Approximate values: calculated results with some random noise added.

Within the approximate hybrid DFT (HSE06) approximation, the impurity segregation energy (interface minus bulk Si₀.₂₅Ge₀.₇₅) for Zn in place of Ge or Si at the interface of Ge on Si0.25Ge0.75(001) (1.59×10¹⁴ per cm²) (remark: the alloy is an ordered stand-in) takes the value about -0.10 eV.
We report the approximate DFT (r2SCAN) impurity segregation energy (interface minus bulk GaAs) for O as an interstitial at the interface of GaAs on Ge(001) (1.55×10¹⁴ per cm²) (remark: a nearly equal site gives another shift) as -0.60 eV.
Evaluating the segregation energy relative to bulk silicon for a substitutional As impurity (Ge or Si site) at the Si₀.₇₅Ge₀.₂₅-on-Si(110) interface (1.19 × 10¹⁴ atoms per square centimeter) (remark: the alloy is an ordered stand-in) with approximate hybrid DFT (HSE06) gives about -0.1 eV.
We report the approximate DFT (r2SCAN) segregation energy relative to bulk germanium for H in an interfacial interstitial site of the GaAs/Ge(001) heterostructure (0.78 × 10¹⁴ atoms per square centimeter) (remark: another sort of site lies lower) as -0.17 eV.
As for N incorporated on As or P sites at the In₀.₅Al₀.₅As/InP(001) heterojunction interface (1.43 × 10¹⁴ atoms per square centimeter), the impurity segregation energy (interface minus bulk In₀.₅Al₀.₅As) with approximate DFT (r2SCAN) comes out at 0.2 eV.
System: substitutional P on Ge or Si sites at the Ge/Si(110) interface (1.59 × 10¹⁴ atoms per square centimeter); functional: approximate hybrid DFT (HSE06); segregation energy relative to bulk germanium: -0.06 eV.
The predicted impurity segregation energy (interface minus bulk GaP) for H in an interfacial interstitial site of the GaP/Si(001) heterostructure (1.69 × 10¹⁴ atoms per square centimeter), using approximate hybrid DFT (HSE06), is about -0.37 eV.
Evaluating the impurity segregation energy (interface minus bulk In₀.₂₅Ga₀.₇₅N) for the fluorine interstitial at the interface between In₀.₂₅Ga₀.₇₅N and the GaN(0001) substrate (2.85 × 10¹⁴ atoms per square centimeter) with approximate hybrid DFT (HSE06) gives about 0.01 eV.
